Surrogate-model predictions (not simulated directly):

| Compound | Symmetry | System | Functional | Remark | Result |
|---|---|---|---|---|---|
| amorphous Ta65La35 oxide | - | - | ML-r²SCAN+rVV10 | a learned potential made the glass | Young's modulus (Y) 85 GPa |
| amorphous silicon boron oxynitride (B/(Si+B) = 0.23, N/(N+O) = 0.72) | - | - | ML-r²SCAN+rVV10 | a learned potential made the glass | dens. 2.74 g/cm³ |
| yttrium calcium titanium oxide (Y2CaTiO6) | No. 4 | (11-1)-oriented surface | ML-RPBE | - | ΔE_H (RPBE) 0.38 eV |
| Zn2Ge2SbP3 | No. 5 | migration of the Zn vacancy, ion charge: 2, path: the easiest | ML-r²SCAN on a learned potential's paths | - | migration energy ΔE_m 1.30 eV |
| Rb2ScPbI2Cl6 | No. 36 | - | ML-r²SCAN+rVV10 | - | conduction-band effective mass 3.2 mₑ |
| Ti4Hg12S7O7 | No. 2 | - | ML-hybrid DFT (HSE06) | - | optical permittivity ε_opt 7.90 |
| RuSb on diamond(111) | - | - | ML-r²SCAN with HSE06 band edges | this method failed a lab check | electron injection barrier 4.25 eV |
| barium chromium oxide (Ba3CrO6) | No. 36 | - | ML-r²SCAN+U | - | modulus of rigidity (G) 14.2 GPa |
| amorphous As0.18Sb0.19S0.63 | - | - | ML-hybrid DFT (HSE06) | a learned potential made the glass | predicted gap without tail states 2.39 eV |
| C11H8AgN3O3S (010) surface | No. 2 | - | ML-DFT (r2SCAN) | - | valence band maximum below the vacuum level 5.41 eV |
| Hf-Cd-Ga-Cu compound HfCdGaCu | No. 164 | (10-10)-oriented surface | an ML model of the study of adsorption in HSE06 (starting from r²SCAN's structures) | - | HSE06 adsorption energy of OH -1.60 eV |
| Ag2MnSiO4 (101) surface | No. 31 | from the bulk band edges | ML-hybrid DFT (HSE06) | - | valence band maximum below the vacuum level 5.94 eV |
| Pd5In3 on ZnTe(001) | - | - | ML-DFT (r2SCAN) | - | interfacial energy σ 0.82 J/m² |
| amorphous silicon magnesium oxynitride (Mg/(Si+Mg) = 0.41, N/(N+O) = 0.43) | - | - | ML-r²SCAN+rVV10 | a learned potential made the glass | Young's modulus (Y) 147 GPa |
| GeO | I41/a | - | ML-DFT (r2SCAN) | - | ε_∞ (r2SCAN) 5.45 |
| amorphous La70Se30 oxide | - | - | ML-DFT (r2SCAN) | a learned potential made the glass | predicted E_gap (incl. tail states) 3.50 eV |
| Sn3Ge2Ir10Pd15 (110) surface | No. 33 | - | ML-r²SCAN+rVV10 | - | workfunction 4.94 eV |
| amorphous SiO2/HfO2 with an oxide layer of 50% Mo and 50% Gd | - | - | ML-DFT (r2SCAN) | a learned potential made the glass; this method failed a lab check; the HfO2 is largely crystalline | threshold voltage shift -0.274 V |
| RbH(100)/AlP(110) heterojunction | - | - | ML-r²SCAN+rVV10 with HSE06 band edges | - | valence band offset E_v(film) − E_v(substrate) 0.71 eV |
| strontium pyrotantalate | No. 12 | - | ML-DFT (r2SCAN) | - | ε(0) 8.0 |
| amorphous Si0.63Nb0.26Ge0.11O2.13 | - | - | ML-DFT (r2SCAN) | a learned potential made the glass | static relative permittivity 6.15 |
| Ba7Th(BO3)6 | No. 148 | - | ML-DFT (r2SCAN) | - | incompressibility 63 GPa |
| scandium antimonide (211) surface | No. 225 | - | ML-r²SCAN+rVV10 | - | workfunction 4.20 eV |
| rubidium lithium antimonide (Rb5LiSb2) | No. 194 | (10-10)-oriented surface | ML-DFT (r2SCAN) | - | surface energy γ 0.21 J/m² |